Machine-learning estimates, not calculations

{"compound": "W(110) on HfO2(111) (baddeleyite structure)", "method": "surrogate r²SCAN+rVV10", "remark": "this method failed a lab check: a work of adhesion's change between two substrates", "separation work [J m⁻²]": 2}